compound	symmetry	theory	vm [km/s]
TiCa2O4	Pnma	ML-r2SCAN meta-GGA	4.2